Surrogate-model predictions for materials that may not exist.

Calculations on LiSrCaMg2AlN4(22-1) (P2/m, #10) with ML-r2SCAN yield an ionization potential (IP) of 3.0 eV.

Calculations on Ba6Ga2O9(001) (I4/m, #87) with ML-r2SCAN+rVV10 yield an ionization potential (IP) of 3.5 eV.

Calculations on the (100) surface of BaTi2Se5 (Pnma) with ML-r2SCAN yield an ionization potential (IP) of 4.6 eV.

Calculations on the (110) surface of KTlZnGeTe4 (I222) with ML-r2SCAN yield an ionization potential (IP) of 4.2 eV.

Calculations on ordered Sn0.5Si0.5ZnN2(010) (Pmn2_1, #31) with ML-r2SCAN yield an ionization potential (IP) of 5.5 eV.

Calculations on AgReF6(01-12) (R-3, #148) with ML-r2SCAN yield an ionization potential (IP) of 6.9 eV.

Calculations on the (111) surface of Mn(HfO3)2 (Pbca) with ML-r2SCAN+U+rVV10 yield an ionization potential (IP) of 6.9 eV.

Calculations on ordered Hf0.5Zr0.5MgSe3(110) (Cmcm, #63) with ML-r2SCAN yield an ionization potential (IP) of 5.8 eV.

With ML-r2SCAN+rVV10, we obtain for the (010) surface of Fr3CaPt2BiSb3 (Pmn21) an ionization potential (IP) of 2.1 eV.

Calculations on Ra2Si3O6(TeO3)2(100) (P2_13, #198) with ML-r2SCAN yield an ionization potential (IP) of 5.8 eV.

Calculations on Ag2SiS3(100) (Cmc2_1, #36) with ML-r2SCAN yield an ionization potential (IP) of 5.9 eV.

With ML-r2SCAN, we obtain for RbInP2O6(0001) (P312, #149) an ionization potential (IP) of 4.8 eV.

Calculations on ZnGaAlO4(001) (C2/m, #12) with ML-r2SCAN yield an ionization potential (IP) of 6.7 eV.

Calculations on the (010) surface of TaNb2N5 (Cmcm) with ML-r2SCAN yield an ionization potential (IP) of 6.0 eV.

With ML-r2SCAN+rVV10, we obtain for KZnP(001) (P4/nmm, #129) an ionization potential (IP) of 1.4 eV.

Calculations on SrZnF4(011) (P2_1/c, #14) with ML-r2SCAN yield an ionization potential (IP) of 7.8 eV.

With ML-r2SCAN+rVV10, we obtain for H27C23S3N5(100) (P4bm, #100) an ionization potential (IP) of 4.8 eV.

Calculations on ZnAl2SnN4(313) (P-42m, #111) with ML-r2SCAN yield an ionization potential (IP) of 5.3 eV.

Calculations on OH4Ag2F5·OH3(010) (Cc, #9) with ML-r2SCAN+rVV10 yield an ionization potential (IP) of 6.4 eV.

With ML-r2SCAN, we obtain for ZnAl2Ti3O10(010) (Amm2, #38) an ionization potential (IP) of 7.1 eV.

Calculations on Sr4Zr3Se10(001) (Pbca, #61) with ML-r2SCAN yield an ionization potential (IP) of 4.8 eV.

Calculations on Cs2Zn3Sn2(100) (I2_13, #199) with ML-r2SCAN yield an ionization potential (IP) of 2.4 eV.

With ML-r2SCAN, we obtain for the (01-11) face of Ca(SH)2 (calcium hydrosulfide) (P-3m1, #164) an ionization potential (IP) of 5.8 eV.

Calculations on the (111) surface of MoSiO5 (P4/n) with ML-r2SCAN+U+rVV10 yield an ionization potential (IP) of 8.4 eV.